# Estimates from a network trained on simulations for possibly hypothetical materials

According to ML-r²SCAN with HSE06 band edges, Al on Hf's site in CaHfN2 in P4/nmm (in the growth that favours it most) (remark: further charges may be stable) has a formation energy with the Fermi level at midgap of 1.7 eV.
According to ML-r²SCAN with HSE06 band edges, interstitial O in ScInO3 in Pnma (in the growth that favours it most) (remark: further charges may be stable) has a formation energy with the Fermi level at midgap of 2.6 eV.
At the ML-r²SCAN with HSE06 band edges level, a missing selenium atom in LaScSe3 in Pnma, no. 62 (at the chemical potential limit most favorable to the defect) (remark: further charges may be stable) shows a formation energy with the Fermi level at midgap of 0.5 eV.
At the ML model of the study of a defect (r²SCAN+rVV10, against HSE06's band edges) level, interstitial nickel in ordered Mg0.25Hg0.25Zn0.5Se in I-42m, no. 121 (remark: further charges may be stable) shows a formation energy of the defect with the Fermi level at mid-gap, under growth conditions that favour it of 1.6 eV.
At the ML-r²SCAN+rVV10 with HSE06 band edges level, barium on the selenium site in Ba3Si2Se2 in P2_1/m, no. 11 (at the chemical potential limit most favorable to the defect) (remark: further charges may be stable) shows a formation energy with the Fermi level at midgap of 2.7 eV.
At the ML-r²SCAN with HSE06 band edges level, the cadmium self-interstitial in CdCo2O2 in I4_1/amd, no. 141 (at the chemical potential limit most favorable to the defect) (remark: further charges may be stable) shows a formation energy with the Fermi level at midgap of 2.3 eV.
At the ML model of the study of a defect (r²SCAN+rVV10, against HSE06's band edges) level, interstitial sodium in InSe (indium monoselenide) in P6_3/mmc, no. 194 (remark: further charges may be stable) shows a formation energy of the defect with the Fermi level at mid-gap, under growth conditions that favour it of 0.1 eV.
According to ML-r²SCAN+rVV10 with HSE06 band edges, a missing magnesium atom in CuMg2AlS4 in Pmn2_1, no. 31 (at the chemical potential limit most favorable to the defect) (remark: further charges may be stable) has a formation energy with the Fermi level at midgap of 0.7 eV.